formula; space group; system; theory; result
Ag₂MgSiTe₄; I4̄, No. 82; temperature: 300; ML-DFT-r2SCAN; r2SCAN-BTE orientationally averaged lattice thermal conductivity at 300 K in the isotopically pure limit 0.91 W/(m K)
PbGaO₃Cl; C2/m, No. 12; temperature: 300 K; ML-DFT-r2SCAN; isotope-pure lattice thermal conductivity (LTC) 4.5 W/(m K)
LiAlGeTe₄; I4̄, No. 82; temperature: 300 K; ML-r²SCAN+rVV10; isotope-pure lattice thermal conductivity (LTC) 3.04 W/(m K)
strontium hydride; Pnma, No. 62; temperature: 300 K; ML-DFT-r2SCAN; isotope-pure lattice thermal conductivity (LTC) 9.3 W/(m K)
CaZrTi₂O₇; P1̄, No. 2; temperature: 300 K; ML-DFT-r2SCAN; isotope-pure lattice thermal conductivity (LTC) 2.56 W/(m K)
Gd3AcO6; R-3; -; ML-r²SCAN+rVV10; r2SCAN-BTE orientationally averaged lattice thermal conductivity at 300 K in the isotopically pure limit 6.8 W/(m K)
RaAl₄O₇; Pnma, No. 62; -; ML-DFT-r2SCAN; r2SCAN-BTE orientationally averaged lattice thermal conductivity at 300 K in the isotopically pure limit 2.01 W/(m K)
Si₃O₄N₂H₂; P3̄c1, No. 165; temperature: 300; ML-DFT-r2SCAN; r2SCAN-BTE orientationally averaged lattice thermal conductivity at 300 K in the isotopically pure limit 20.7 W/(m K)
La₃AsS₃; R3m, No. 160; temperature: 300 K; ML-r²SCAN+rVV10; isotope-pure lattice thermal conductivity (LTC) 2.12 W/(m K)
sodium yttrium orthosilicate; Pnma, No. 62; -; ML-DFT-r2SCAN; r2SCAN-BTE orientationally averaged lattice thermal conductivity at 300 K in the isotopically pure limit 5.4 W/(m K)
Mo₂SiO₆; P3̄m1, No. 164; temperature: 300; ML-r²SCAN+rVV10; r2SCAN-BTE orientationally averaged lattice thermal conductivity at 300 K in the isotopically pure limit 49 W/(m K)
TlGaF₆; R3̄, No. 148; temperature: 300 K; ML-DFT-r2SCAN; isotope-pure lattice thermal conductivity (LTC) 4.2 W/(m K)
MgAl₈Cd₇P₈Se₈; P1̄, No. 2; -; ML-DFT-r2SCAN; r2SCAN-BTE orientationally averaged lattice thermal conductivity at 300 K in the isotopically pure limit 4.3 W/(m K)
PrPHf2O7; P21; -; ML-DFT-r2SCAN; r2SCAN-BTE orientationally averaged lattice thermal conductivity at 300 K in the isotopically pure limit 2.83 W/(m K)
LaSc₂CdSbWO₁₀; R3̄m, No. 166; -; ML-DFT-r2SCAN; r2SCAN-BTE orientationally averaged lattice thermal conductivity at 300 K in the isotopically pure limit 2.02 W/(m K)
PdC₄S₅; P4₂/mmc, No. 131; temperature: 300; ML-DFT-r2SCAN; r2SCAN-BTE orientationally averaged lattice thermal conductivity at 300 K in the isotopically pure limit 5.9 W/(m K)